Predictions of a model fitted to DFT for materials that may not exist:

crystal & space group & theory & K/μ \\
\hline
La4AuAl2 & R-3m & ML-r2SCAN & 2.74 \\
ZrV4W3Au2N5 & #31 & ML-r2SCAN & 1.94 \\
Hf8Sc6NbRu & #65 & ML-r2SCAN & 2.17 \\
Ti2Fe3Ir3 & Pmmm & ML-r2SCAN & 2.46 \\